Estimated by a model fitted to DFT

Within surrogate hybrid DFT (HSE06), vacancy-assisted diffusion of substitutional Se on O sites in tetragonal zirconia in P4₂/nmc, tetragonal (q = 0) is found to have a migration barrier of 2.84 eV.

Vanadium migration by the interstitial mechanism in CaF2 in Fm-3m (fluorite-type, charge +1) was studied in ML-estimated DFT (r2SCAN), where its migration barrier equals 1.71 eV.

Within estimated DFT (r2SCAN), interstitial vanadium diffusion in zinc-blende boron arsenide in F4̄3m, cubic (q = 0) is found to have a migration barrier of 2.5 eV.

Within ML-estimated DFT (r2SCAN), interstitial Te (Teᵢ) diffusion in diamond-cubic carbon in Fd3̄m, cubic (q = +1) is found to have a migration barrier of 6.04 eV.

Within estimated DFT (r2SCAN), Mn migration by the interstitial mechanism in GaN in P63mc (wurtzite, charge +3) is found to have a migration barrier of 1.28 eV.

Within ML-estimated DFT (r2SCAN), Zr migration by the interstitial mechanism in GaAs in F-43m (zinc-blende, charge +4) is found to have a migration barrier of 2.28 eV.

S migration by the vacancy mechanism in ZnSe in F-43m (zinc-blende, on Se's site, paired with a vacancy of Se, charge +2) was studied in surrogate hybrid DFT (HSE06), where its migration barrier equals 1.54 eV.

Interstitial Cl (Clᵢ) diffusion in diamond-cubic germanium in Fd3̄m, cubic (q = -1) was studied in ML-estimated hybrid DFT (HSE06), where its migration barrier equals 1.15 eV.

Within estimated hybrid DFT (HSE06), Te migration by the interstitial mechanism in MgO in Fm-3m (rock-salt, charge +2) is found to have a migration barrier of 1.54 eV.

Interstitial Ta (Taᵢ) diffusion in zinc-blende gallium phosphide in F4̄3m, cubic (q = +4) was studied in surrogate hybrid DFT (HSE06), where its migration barrier equals 2.29 eV.

Within ML-estimated DFT (r2SCAN), interstitial Nb (Nbᵢ) diffusion in garnet YAG in Ia3̄d, cubic (q = +2) is found to have a migration barrier of 1.41 eV.

Vacancy-assisted diffusion of substitutional Br on Ta sites in WC-type tantalum nitride in P6̄m2, hexagonal was studied in estimated DFT (r2SCAN), where its migration barrier equals 3.68 eV.

Interstitial Sb (Sbᵢ) diffusion in rhombohedral lanthanum aluminate in R3̄c, rhombohedral (q = +3) was studied in ML-DFT (r2SCAN), where its migration barrier equals 1.82 eV.

Vacancy-assisted diffusion of substitutional S on O sites in bixbyite yttrium oxide in Ia3̄, cubic (q = +2) was studied in ML-estimated DFT (r2SCAN), where its migration barrier equals 1.88 eV.

Vacancy-assisted diffusion of substitutional P on O sites in θ-alumina in C2/m, monoclinic (q = -1) was studied in ML-estimated DFT (r2SCAN), where its migration barrier equals 4.32 eV.

Within ML-estimated DFT (r2SCAN), Ru migration by the interstitial mechanism in ZnTe in F-43m (zinc-blende, charge 0) is found to have a migration barrier of 0.86 eV.

Within ML-estimated DFT (r2SCAN), vacancy-assisted diffusion of substitutional N on O sites in rhombohedral lithium tantalate in R3c, rhombohedral (q = -1) is found to have a migration barrier of 3.35 eV.

Interstitial H (Hᵢ) diffusion in α-quartz germanium dioxide in P3₁21, trigonal (q = -1) was studied in ML-hybrid DFT (HSE06), where its migration barrier equals 0.63 eV.

Vacancy-assisted diffusion of substitutional Sr on C sites in 4H-silicon carbide in P6₃mc, hexagonal (q = +2) was studied in surrogate DFT (r2SCAN), where its migration barrier equals 4.75 eV.

Ru migration by the interstitial mechanism in GaSb in F-43m (zinc-blende, charge +4) was studied in estimated hybrid DFT (HSE06), where its migration barrier equals 1.52 eV.

Within ML-DFT (r2SCAN), interstitial Ni (Niᵢ) diffusion in diamond-cubic silicon in Fd3̄m, cubic (q = +1) is found to have a migration barrier of 0.19 eV.

Within ML-predicted hybrid DFT (HSE06), interstitial Se (Seᵢ) diffusion in zinc-blende aluminum arsenide in F4̄3m, cubic (q = +2) is found to have a migration barrier of 1.39 eV.

Interstitial Si (Siᵢ) diffusion in tetragonal tin monoxide in P4/nmm, tetragonal (q = +2) was studied in ML-predicted hybrid DFT (HSE06), where its migration barrier equals 1.02 eV.

Interstitial F (Fᵢ) diffusion in bulk 2H-tungsten disulfide in P6₃/mmc, hexagonal (q = +1) was studied in surrogate DFT (r2SCAN), where its migration barrier equals 1.36 eV.